Machine-learning estimates for real and hypothetical materials (not simulated directly).

Calculations on Ni3Ge2Sc [P4/mmm] with ML-DFT-r2SCAN yield a bulk modulus K of 151 GPa. Calculations on trigonal ScIn3Ga6O12P2 [P3m1, trigonal] (temperature: 300) with ML-DFT-r2SCAN yield an isotopically pure average lattice thermal conductivity at room temperature (r2SCAN, BTE) of 11 W/m-K.